ML estimates for possibly hypothetical materials (not simulated directly).

[ML-r2SCAN+U] Co3FeB4SbO14 (space group No. 102): saturation magnetization = 0.04 T
[ML-r2SCAN] MgFeCu2 (space group No. 123): saturation magnetization = 0.44 T